Neural-network predictions for possibly hypothetical materials (not simulated directly):

With ML-r2SCAN meta-GGA, we obtain for Sr2U3Si10Ag8Ru9 (space group P6/mmm, #191) a Poisson's ratio σ of 0.301.
Calculations on BiSbP2O8 (space group Pbcm, #57) (at T = 300 K) with ML-r2SCAN meta-GGA yield a volumetric heat capacity at constant volume of 2.04 MJ/(m³ K).